Task: estimate the ML-r2SCAN result for the (102) face of Cu2NiAsS4 [I-42m, #121].
Answer: adsorption energy of NH3 by r2SCAN -0.98 eV